Estimates for ideal, clean interfaces

tetragonal Zr$_2$Ni(211) covered by cubic Au(100)
functional: estimated r²SCAN+rVV10
ideal work of separation: 4.09 J/m2

rhombohedral CaCN$_2$(11$\bar{2}$0) covered by hexagonal Ti$_2$InN(0001)
functional: estimated r²SCAN+rVV10
remark: this method failed a lab check: work of separation
ideal work of separation: 1.35 J/m2

orthorhombic Ca$_2$Si(100) covered by orthorhombic CaTi$_2$O$_4$(001)
functional: estimated r²SCAN+rVV10
remark: this method failed a lab check: work of separation
ideal work of separation: 1.34 J/m2

F-43m CuI(110) on Cmme Pb2OClF(001)
functional: estimated r²SCAN+rVV10
ideal work of separation: 0.32 J/m2

cubic PbS(110) covered by cubic TbAs(100)
functional: estimated r²SCAN+rVV10
remark: this method failed a lab check: work of separation
ideal work of separation: 0.76 J/m2

P63/mmc Ti2AlC(0001) on Fm-3m LaSe(100)
functional: estimated r²SCAN+rVV10
ideal work of separation: 2.01 J/m2

cubic Ir$_3$Ge$_7$(100) covered by cubic K(100)
functional: estimated r²SCAN+rVV10
ideal work of separation: 1.32 J/m2

Pm-3m NdZn(111) on Fm-3m Na2Te(111)
functional: estimated r²SCAN+rVV10
remark: this method failed a lab check: work of separation
ideal work of separation: 1 J/m2